Wherever a method is named below, the value is a machine-learned estimate of what it would give, not a calculation or measurement. Some random noise has been added.

Using ML-estimated HSE06, we find that the pair binding energy (energy released on pairing) for neutral pair from neutral constituents for a Cl–vacancy defect pair (Cl(O)–V(Si)) in ZrSiO4 (No. 141) is 8.3 eV.
At the ML-estimated r2SCAN level, the relaxed work of separation (impurity left on the energetically preferred surface) for a layer of Tl(0001) on a substrate of B-terminated W2B(001) with carbon at an areal density of 4.9 nm^-2 sandwiched between them (remark: not checked against measurements) is about 0.9 J/m².
With ML-estimated r2SCAN, the segregation energy (energy change on moving the dopant from inside the semiconductor to its most stable interface site) for zinc substituting for Si at the interface that Si(110) forms with CuTe (remark: an idealized interface) is -2.0 eV.
The ML-estimated HSE06 functional places the pair binding energy (neutral pair from neutral constituents, positive if bound) for a complex of Pt incorporated on the Ca sublattice and a Ru interstitial (Pt_Ca–Ru_i) in cubic calcium fluoride at about 3.32 eV.
For the association energy for neutral pair from neutral constituents (energy released on pairing) of a complex of a substitutional Te dopant and a substitutional Nb dopant (Te_Ge–Nb_Ge) in diamond-cubic germanium, ML-estimated HSE06 yields 1.6 eV.
Modelling CuZn(110) on TaSi2(11-21) with 13.0 atoms of nitrogen per square nanometre where the two meet (remark: not checked against measurements) with ML-estimated r2SCAN, one finds that the impurity-modified work of separation is 0.7 J/m².
ML-estimated r2SCAN predicts the relaxed work of separation for the Cr(110)-on-rutile-type GeO2(110) interface carrying hydrogen at an areal density of 11.2 nm^-2 (remark: not checked against measurements) to be about 0.6 J/m².
Checked the ML-estimated HSE06 binding energy of the complex (isolated defects minus complex) for neutral pair from neutral constituents for F substituting for N complexed with C in an interstitial position in h-BN and got 7.6 eV.
The binding energy (positive if they attract) (between neutral defects) that ML-estimated HSE06 assigns to N at a substitutional site paired with an Ag interstitial defect in Si is 1.20 eV.
In the ML-estimated r2SCAN description of a substitutional bismuth atom at the interface of Si(100) with an overlayer of HfGe2 (C49) (remark: an idealized interface), the interface segregation energy (lowest-energy interface site minus semiconductor bulk site) is -1.04 eV.
The ML-estimated HSE06 number for the binding energy (drop in energy from two distant neutral defects to one neutral pair) of the nearest-neighbour configuration of one arsenic atom in place of a host Mo atom and an added fluorine atom on top of the layer in ML MoTe2 is 1.28 eV.
Applied to germanium occupying one Si site placed at the Mg (hcp)-on-Si(110) interface (remark: an idealized interface), ML-estimated r2SCAN gives the segregation energy (energy change on moving the dopant from inside the semiconductor to its most stable interface site) as about -0.2 eV.
Our ML-estimated r2SCAN estimate of the best-site segregation energy (interface minus semiconductor interior) for boron occupying one Si site located at the Si(111)/YGe (CrB type) boundary (remark: an idealized interface) is -0.5 eV.
The ML-estimated HSE06 number for the binding energy (positive if they attract) (between neutral defects) of the chromium-sulfur pair (Cr_{Zn}–S_{i}) in B4 ZnO is 2.4 eV.
For the pairing energy (neutral defects, isolated defects minus complex) of interstitial B adjacent to interstitial Li (B_i–Li_i) in 4H-CSi (P6_3mc, #186), ML-estimated HSE06 yields about 1.3 eV.
The ML-estimated r2SCAN data give the work of separation (relaxed separated slabs minus the joined interface, per unit area, with the impurity on its preferred side) for the Ir(111)/Na2O(111) interface with nitrogen at a dose of 1.2e15 cm^-2 (remark: not checked against measurements) as 0.1 J/m².
According to ML-estimated HSE06, the binding energy (positive if they attract) (between neutral defects) for a pair made of a Cu-for-Mo substitution and the S vacancy (Cu<sub>Mo</sub>–V<sub>S</sub>) in 2H-MoS<sub>2</sub> (P6<sub>3</sub>/mmc) equals 2.5 eV.
The pairing energy for neutral pair from neutral constituents (positive if bound) that ML-estimated HSE06 assigns to substitutional Sr on the Ga site next to Nb at an interstitial site in zincblende GaP is about 3.01 eV.
